Approximate values: calculated results with some random noise added.

The entry for Bi substituting for Ge or Si at the Ge/Si(110) heterointerface (0.8×10¹⁴ per cm²) records the approximate r2SCAN energy of segregation from the silicon interior to the interface as about -0.04 eV.
Modelling Sb in place of Ge or Si at the interface of Si0.75Ge0.25 on Si(001) (1.69×10¹⁴ per cm²) (remark: the alloy is an ordered stand-in) with approximate r2SCAN, one finds that the segregation energy from bulk Si0.75Ge0.25 is 0.0 eV.
At the approximate r2SCAN level, the segregation energy from bulk In0.5Ga0.5As for Te_As at the In0.5Al0.5As/In0.5Ga0.5As(001) interface (0.72×10¹⁴ per cm²) is about 0.06 eV.
For reference, the approximate HSE06 segregation energy from bulk Si0.5Ge0.5 for the Si0.5Ge0.5/Si(001) interface containing O interstitials (1.69×10¹⁴ per cm²) (remark: the alloy is an ordered stand-in) is about 0.1 eV.
What does approximate r2SCAN give for the segregation energy from bulk In0.25Ga0.75N of Cu_i at the In0.25Ga0.75N/GaN(0001) heterointerface (0.95×10¹⁴ per cm²)? 0.01 eV.
For reference, the approximate r2SCAN segregation energy from bulk GaAs for the GaAs/Ge(001) interface containing F interstitials (1.55×10¹⁴ per cm²) is -0.3 eV.
Based on approximate r2SCAN, the energy of segregation from the germanium interior to the interface for F in an interfacial interstitial site of the Ge-on-Si(110) heterostructure (0.8×10¹⁴ per cm²) is estimated at 0.13 eV.
Question: For Li in an interfacial interstitial site of the Ge-on-Si(001) heterostructure (1.69×10¹⁴ per cm²), what is the energy of segregation from the silicon interior to the interface in approximate r2SCAN? Answer: about -0.03 eV.
This section concerns H_i at the Al0.25Ga0.75As/GaAs(001) heterointerface (1.56×10¹⁴ per cm²), whose segregation energy from bulk Al0.25Ga0.75As in approximate HSE06 is 0.05 eV.
Applied to Fe replacing Ga or In at the interface of In0.25Ga0.75As grown on GaAs(001) (1.56×10¹⁴ per cm²), approximate HSE06 gives the segregation energy from bulk In0.25Ga0.75As as about 0.07 eV.
For the segregation energy from bulk In0.5Ga0.5As of Sc replacing Ga or In at the interface of In0.5Ga0.5As grown on InP(001) (0.72×10¹⁴ per cm²), approximate r2SCAN yields about -0.2 eV.
We report the approximate HSE06 energy of segregation from the silicon interior to the interface for Sb substituting for Ge or Si at the Ge/Si(110) heterointerface (1.59×10¹⁴ per cm²) as 0.02 eV.
For reference, the approximate HSE06 segregation energy from bulk GaAs for Be replacing Al or Ga at the interface of Al0.25Ga0.75As grown on GaAs(001) (1.56×10¹⁴ per cm²) is 0.02 eV.
Checked the approximate HSE06 energy of segregation from the germanium interior to the interface for Na as an interstitial at the interface of Ge on Si(111) (1.95×10¹⁴ per cm²) and got about -0.05 eV.
In this work, the segregation energy from bulk AlN for Mn in place of Al or Ga at the interface of AlN on GaN(0001) (2.85×10¹⁴ per cm²) (remark: a nearly equal site gives another shift) at the approximate r2SCAN level is about 0.09 eV.
If you need the segregation energy from bulk AlAs for In in place of Al or Ga at the interface of AlAs on GaAs(001) (0.78×10¹⁴ per cm²), approximate r2SCAN gives -0.14 eV.
Result for Te_As at the Al0.25Ga0.75As/GaAs(001) interface (1.56×10¹⁴ per cm²), approximate r2SCAN level, segregation energy from bulk GaAs: 0.0 eV.
System: substitutional P on Ge or Si sites at the Si0.5Ge0.5/Si(001) interface (1.69×10¹⁴ per cm²) (remark: the alloy is an ordered stand-in); functional: approximate HSE06; energy of segregation from the silicon interior to the interface: 0.0 eV.
